Surrogate-model predictions

ML-HSE06 gives the interstitial Pd atom, q = +2 in AlN (wurtzite) a migration barrier of 1.61 eV.

estimated HSE06 gives O migration by the vacancy mechanism in SiC in F-43m (3C, on Si's site, paired with a vacancy of Si, charge 0) a migration barrier of 6.95 eV.